At the ML-DFT (r2SCAN) level, largely disordered CaRu on amorphous ZrO2 (remark: a learned potential made the glass) shows an unrelaxed work of adhesion of 4.07 J/m².
According to ML-DFT (r2SCAN), YMg on amorphous HfSiO4 (remark: a learned potential made the glass) has an unrelaxed work of adhesion of 2.51 J/m².